Crystal  Space group  Theory  Conduction-band effective mass [mₑ]
TlH2PO3Se  Cm  ML-r2SCAN  0.57
Be15Al4O21  Cm  ML-HSE06 with spin-orbit coupling where it matters, over all directions  0.56
CaReF6  R-3  ML-r2SCAN  16.3
Rb2MgTe2  Ibam  ML-r2SCAN+rVV10  0.254
C10H14N8O5  Pmmn  ML-r2SCAN+rVV10  5.5
Cs4SrSbBr7Cl2  P-1  ML-r2SCAN+rVV10  1.71
SrAgP  I41md  ML-r2SCAN  0.243
K2HfWN4  I-4  ML-r2SCAN  0.76
Tl2Sr3I8  C2/m  ML-r2SCAN+rVV10  0.72
C4H5N2SCl  Cmcm  ML-r2SCAN+rVV10  2.69
CuLuS2  R3m  ML-r2SCAN  0.62
GaTiO3  Pnma  ML-r2SCAN+U  1.98
SrMn2Sb2  P-3m1  ML-r2SCAN+rVV10  0.67
HfTi3SeO10  P212121  ML-r2SCAN+rVV10  6.0
Tl3F8  Cm  ML-r2SCAN  1.20
Li6NpO6  R-3  ML-r2SCAN  12.3
Cs2LiInF6  Fm-3m  ML-r2SCAN  0.61
Y3GaS6  Cmc21  ML-r2SCAN  0.90
O12H10InClN4  P-1  ML-r2SCAN+rVV10  13.9
KSbF5  Cm  ML-r2SCAN  1.65
Na3TlCl4  Pmmm  ML-r2SCAN+rVV10  0.55
PLaAuS3  Pnma  ML-r2SCAN+rVV10  0.93
C14H22CoN4O12  P-1  ML-r2SCAN+rVV10  8.6
Lu(SH)3  P63/m  ML-r2SCAN+rVV10, without spin-orbit coupling, over all directions  0.82